formula, theory, remark, electron barrier from the first layer into the second [eV]
"GaSb/In0.9375Al0.0625As0.4375Sb0.5625 heterojunction, strained to ZnS0.5Se0.5 (001)", ML-HSE06 + spin-orbit coupling, this method failed a lab check, -0.55
"In0.5625Al0.125Ga0.3125As/Hg0.375Cd0.375Mg0.25S0.625Se0.375 heterojunction, strained to Ge (110)", ML-HSE06 + spin-orbit coupling, this method failed a lab check, -0.46
"InGaSb (25% In)/In0.1875Al0.3125Ga0.5As0.125Sb0.875 heterojunction, strained to GaSb (001)", ML-HSE06 + spin-orbit coupling, this method failed a lab check, 0.21
"In0.1875Ga0.8125As0.4375Sb0.5625/Al0.1875Ga0.8125As0.0625Sb0.9375 heterojunction, strained to InAs (110)", ML-HSE06 + spin-orbit coupling, this method failed a lab check, 0.64
"Ge/In0.6875Al0.3125As0.125P0.875 heterojunction, strained to Ge (110)", ML-HSE06 + spin-orbit coupling, this method failed a lab check, 0.19
"In0.9375Al0.0625As0.875Sb0.125/AlAsSb (62.5% Sb) heterojunction, strained to InAs (001)", ML-HSE06 + spin-orbit coupling, this method failed a lab check, 1.06
"Ge/Si0.71875Ge0.1875Sn0.09375 heterojunction, strained to Si0.3125Ge0.6875 (001)", ML-HSE06 + spin-orbit coupling, this method failed a lab check, -0.35
"GaAsSb (31.25% Sb)/Al0.1875Ga0.8125As0.125Sb0.875 heterojunction, strained to InP (001)", ML-HSE06 + spin-orbit coupling, this method failed a lab check, 0.56
"InGaAs (50% In)/In0.4375Ga0.5625As0.75P0.25 heterojunction, strained to InP (001)", ML-HSE06 + spin-orbit coupling, this method failed a lab check, 0.13
In0.125Al0.875N/Al0.4375Ga0.5625N on GaN(0001), ML-HSE06 + spin-orbit coupling, this method failed a lab check, -0.13
"InGaAs (25% In)/In0.3125Al0.375Ga0.3125As heterojunction, strained to Zn0.5Mg0.5Se (001)", ML-HSE06 + spin-orbit coupling, this method failed a lab check, 0.34
"InGaAs (37.5% In)/In0.4375Al0.5625As0.6875Sb0.3125 heterojunction, strained to InP (001)", ML-HSE06 + spin-orbit coupling, this method failed a lab check, 0.70